Rough figures, taken from calculations and perturbed at random.

Next is the Zn2SnO4(010) [spinel (110)]/Li2Se(110) interface, where approximate r2SCAN+rVV10 with HSE06 band edges puts the hole barrier from the film into the substrate at -1.2 eV.
Our approximate HSE06+SOC estimate of the electron barrier from the first layer into the second layer for the AlSb/AlxGa1−xSb (x = 0.875) interface grown on GaSb(001) is 0.0 eV.
In this work, the electron barrier from the first layer into the second layer for Al0.1875Ga0.8125As0.25Sb0.75/In0.75Ga0.25As on InP(001) at the approximate HSE06+SOC level is about -0.8 eV.
When a (11-22) grain boundary in Ru with S in hole 2 and its roomy atom taken out is treated with approximate LDA (VASP, on a learned potential's structure), the E_seg per defect is -1.93 eV.
